Estimates, from a fitted model

For each compound: ML-estimated band gap [eV]; ML-estimated thermal conductivity κ [W/mK]; ML-estimated volume per atom [Å³ per atom]
Li10CeTiGeO11: 3.57 2.69 10.05
K0.94Na0.06YO2: 6.07 5.1 15.89
Al2Na6BrO7F3: 5.28 1.50 13.17
BiOBr0.9I0.1: 2.29 0.88 21.3
LiMg0.8Zn0.2Bi: 0.33 3.34 24.9
CrAl2(PbO2)6: 2.23 1.37 16.56
Cs2TlIn0.08Ag0.92Br6: 1.57 0.363 35.4
Pb0.02Sr0.98MnO3: 2.41 3.58 11.61
Ba2Bi2S5: 1.31 0.74 28.4
Na0.97Li0.03H2I3O9: 4.17 0.89 13.63
Mg0.837Ni0.093Zn2.022Ga0.048O3 (No. 186): 3.70 11.7 11.78
CdAl2S3.76O0.24: 3.81 2.09 22.1
HfS0.76Se1.24: 1.46 5.5 23.9
Si0.88W0.12S0.62Se1.38: 1.82 2.73 27.0
Lu0.6Pr0.4VO4: 3.45 5.9 13.70
BiSr2NaTe6 (No. 148): 0.55 0.56 34.0